Machine-learning estimates, not calculations

compound, space group, system, method, result
Sc2O3, -, "Pt_i^+4, bixbyite", ML-estimated r2SCAN, kinetic barrier to long-range diffusion 2.25 eV
rock-salt MgO, -, Y(i) with charge +1, ML-r2SCAN, long-range migration barrier 1.24 eV
ZnTe, F-43m, "Ru migration by the interstitial mechanism, zinc-blende, charge +2", surrogate r2SCAN, migration barrier 1.01 eV
β-Ga2O3, -, He atom at an interstitial site carrying total charge +2, ML-predicted r2SCAN, rate-limiting migration barrier 0.88 eV
ZnO, P63mc, "As migration by the interstitial mechanism, wurtzite, charge +5", surrogate HSE06, rate-limiting migration barrier 2.15 eV
wurtzite AlN, -, Pd_int with charge +2, estimated r2SCAN, long-range migration barrier 1.61 eV
In2O3, -, "Cd on In moving with a neighbouring V_In, q = -4, bixbyite", surrogate r2SCAN, diffusion barrier 2.09 eV
InP, -, "Mn(i) with charge +3, zinc-blende", ML-estimated r2SCAN, energy barrier for diffusion (excluding formation) 1.21 eV
C, -, "interstitial Ag carrying total charge +1, diamond-cubic", ML-estimated r2SCAN, migration enthalpy 2.5 eV
3C-SiC, -, Mo_C bound to a nearest-neighbour C vacancy in charge state +3, ML-predicted r2SCAN, rate-limiting migration barrier 5.92 eV
ZrO2, -, "Si_Zr–V_Zr complex, q = -4, tetragonal", ML-r2SCAN, long-range migration barrier 3.5 eV
Al2O3, R-3c, "Al-site As with an adjacent Al vacancy [-1], corundum", ML-r2SCAN, diffusion barrier 2.51 eV
"hafnon, HfSiO4", -, Fe atom at an interstitial site with charge +2, ML-predicted HSE06, rate-limiting migration barrier 0.56 eV
SiO2, P3221, "Ba(i)(+2), α-quartz", ML-estimated HSE06, migration energy 0.49 eV
litharge-type SnO, -, interstitial In atoms [+1], ML-estimated r2SCAN, activation energy for migration 0.77 eV
CaF2, Fm-3m, "vanadium diffusing interstitially, fluorite-type, 2+ charge state", surrogate r2SCAN, migration barrier 2.4 eV
GaAs, F-43m, "Hf in interstitial configuration in the +3 charge state, zinc-blende", ML-predicted r2SCAN, activation energy for migration 1.84 eV
BeO, P63mc, "vacancy-mediated Br_O (V_O partner) in the +1 charge state, wurtzite", surrogate HSE06, energy barrier for diffusion (excluding formation) 5.04 eV